ML-DFT-HSE06 predicts that a-Se78Ge18Si4 (remark: a learned potential made the glass) has a predicted bandgap energy with band tails omitted of 2.41 eV.

ML-r2SCAN with HSE06 band edges gives a bismuth self-interstitial in Li-La-Bi compound Li3LaBi2 in P-3m1 (remark: further charges may be stable) an E(+1/0) - E_VBM of 0.12 eV.

an ML model of a learned potential gives a-Y0.51Si0.49O1.47N0.18 a mass per unit volume of 3.99 g/cc.

ML-DFT-r2SCAN predicts that the thulium osmium germanide Tm5Os4Ge10 in P4/mbm (remark: 4f levels left out) has a predicted band gap of 0.00 eV.

ML-HSE06 + SOC predicts that the InxGa1−xAs (x = 0.875)/Al0.875Ga0.125As0.1875Sb0.8125 heterojunction, strained to InAs (110) (remark: this method failed a lab check) has a conduction band lineup (Al0.875Ga0.125As0.1875Sb0.8125 measured from In0.875Ga0.125As) of 1.38 eV.

ML-DFT-r2SCAN gives the hafnium niobium carbide HfNbC2 in R-3m a bulk elastic modulus of 281 GPa.

ML-DFT-r2SCAN gives the manganese lanthanum nitride MnLaN2 in P2_1/c a formation energy of -1.12 eV per atom.

ML-DFT-r2SCAN predicts that the (10-11) face of scandium titanium carbide ScTi4C5 in R-3m has a surface energy σ of 2.77 J m⁻².

ML-HSE06 + SOC predicts that In0.5Al0.1875Ga0.3125P/AlAs0.875P0.125 on In0.1875Al0.8125P(110) (remark: this method failed a lab check) has a conduction band lineup (AlAs0.875P0.125 measured from In0.5Al0.1875Ga0.3125P) of -0.25 eV.

ML-r2SCAN+U+rVV10 predicts that CaN2F4 in P3m1 has a bulk elastic modulus of 25.0 GPa.

ML-DFT-HSE06 predicts that the (10-11) surface of BaZn2F6 in P-31m (from the bulk band edges) has an ionisation energy of 9.19 eV.

ML-DFT-HSE06 predicts that KSiF5 in Pbcm has a predicted band gap of 9.77 eV.

ML-DFT-r2SCAN gives BaAc2Al2TiO9 in P3m1 an electronic dielectric constant of 4.62.

ML-r2SCAN with HSE06 band edges predicts that a lithium vacancy defect in lithium praseodymium oxide LiPrO2 in P2_1/c (in the growth limit that most favours this defect) (remark: further charges may be stable) has a defect formation energy with E_F halfway between the VBM and CBM of -0.14 eV.

ML-r2SCAN+rVV10 predicts that a-H57Sc43 (mass density 1.760 g cm⁻³) (remark: a learned potential made the glass) has a formation energy E_f of -0.79 eV per atom.

ML-DFT-HSE06 gives the sodium manganese gallium oxide Na3MnGa3O8 in R-3m a predicted band gap of 4.10 eV.

ML-r2SCAN+D3 gives a-Te58Si15S14As7Ga6 (remark: a learned potential made the glass) a predicted bandgap energy with band tails omitted of 1.19 eV.

ML-r2SCAN with HSE06 band edges predicts that a vanadium vacancy defect in yttrium vanadate (YVO4) in Aea2 (in the growth limit that most favours this defect) (remark: further charges may be stable) has a defect formation energy with E_F halfway between the VBM and CBM of 6.12 eV.

ML-DFT-r2SCAN predicts that copper gallium disulfide (CuGaS2) in I-42d has a predicted band gap of 1.25 eV.

ML-r2SCAN+rVV10 with HSE06 band edges predicts that monolayer HfS2 on a NiAl (110) electrode (remark: this method failed a lab check) has an n-SBH of 0.31 eV.

ML-DFT-HSE06 predicts that the iron molybdenum sulfide Fe2Mo3S8 in Cmc2_1 has an electronic dielectric constant of 12.6.

ML-HSE06 + SOC predicts that the HgxMg1−xTe (x = 0.625)/Zn0.1875Cd0.6875Mg0.125Te heterojunction, strained to CdTe (001) (remark: this method failed a lab check) has a valence band lineup (Hg0.625Mg0.375Te measured from Zn0.1875Cd0.6875Mg0.125Te) of 0.15 eV.

ML-DFT-r2SCAN predicts that a neutral oxygen vacancy defect in Ba2In4SnTe2O15 in P1 (μ_O at the O-rich limit) has a formation energy E_f of 2.08 eV.

ML-r2SCAN+rVV10 with HSE06 band edges gives Cmcm TiSi2(001) on Fd-3m MgIn2S4(100) (remark: this method failed a lab check) an n-SBH of 0.31 eV.

ML-DFT-r2SCAN gives the ZrO2–largely disordered AuTi interface, with 4.5 O/nm² at the interface (remark: a learned potential made the glass; this method failed a lab check) a Φ_m,eff of 3.92 eV.

ML-DFT-HSE06 predicts that Mg5Sn2Te2 in Cmce has a predicted band gap of 0.66 eV.

ML-DFT-r2SCAN gives the (112) face of Sc2MnFe2Co3As3 in P-1 a WF of 4.14 eV.

ML-r2SCAN+D3 predicts that a-S84As16 (remark: a learned potential made the glass) has a predicted bandgap energy with band tails omitted of 2.29 eV.

ML-DFT-r2SCAN gives the a-SiO2/a-HfO2 interface with In–Ag oxide interlayer (cation ratio 75:25) (remark: a learned potential made the glass; this method failed a lab check; the HfO2 is largely crystalline) a ΔVt of -0.479 V.

ML-DFT-r2SCAN gives (Dy,In)O_x-inserted amorphous SiO2/HfO2 at a cation dose of 3.6×10¹⁴ cm⁻² (50% Dy, 50% In) (remark: a learned potential made the glass; this method failed a lab check; the HfO2 is largely crystalline) a ΔVt of -0.249 V.

ML-DFT (LDA) predicts that the (001) face of Y-Mg-Zn compound YMg2Zn2 in I4/mmm has a WF of 3.46 eV.

ML-DFT-r2SCAN predicts that BaAuSn2 in Pnma has an ω_p of 2.77 eV.